Formula  Theory  Volumetric mass density [g/cm^3]
a-Si₃₁La₂.₈Ti₁O₅₉.₄N₅.₉  an ML model of a learned potential  2.6
a-Si₁₈.₂Al₁₂.₉La₉.₃O₃₉.₃N₂₀.₃  an ML model of a learned potential  3.9
a-Al₂₀.₅Si₁₈.₉O₄₄.₂N₁₆.₃  an ML model of a learned potential  2.8
amorphous S86Al14 oxide  an ML model of a learned potential  2.8
amorphous gallium-arsenic-sulfur (12 at.% Ga, 32 at.% As and 56 at.% S)  an ML model of a learned potential  3.2
amorphous germanium-arsenic-tellurium-selenium (21 at.% Ge, 7 at.% As, 47 at.% Te and 25 at.% Se)  an ML model of a learned potential  4.9
a-Ti₁₈.₈Si₁₆.₇O₅₁.₆N₁₂.₉  an ML model of a learned potential  3.3
a-Y₃₀.₃Ti₆.₁Si₁.₉O₆₁.₆  an ML model of a learned potential  4.8
a-Si₂₉.₉Y₄.₁O₆₆  an ML model of a learned potential  2.5
amorphous gallium-germanium-sulfur (12 at.% Ga, 13 at.% Ge and 75 at.% S)  an ML model of a learned potential  2.5
amorphous Si14Ga6Se72S8  an ML model of a learned potential  3.6
amorphous germanium-antimony-sulfur (11 at.% Ge, 26 at.% Sb and 63 at.% S)  an ML model of a learned potential  3.5
amorphous Si69Gd31 oxide  an ML model of a learned potential  3.4
amorphous germanium-silicon-antimony-sulfur (12 at.% Ge, 19 at.% Si, 8 at.% Sb and 61 at.% S)  an ML model of a learned potential  2.4
a-Al₁₉.₈Si₁₅.₄Ti₁.₅O₆₃.₄  an ML model of a learned potential  2.6
a-Si₁₈.₅La₁₂.₃Y₅.₄O₆₃.₇  an ML model of a learned potential  4.3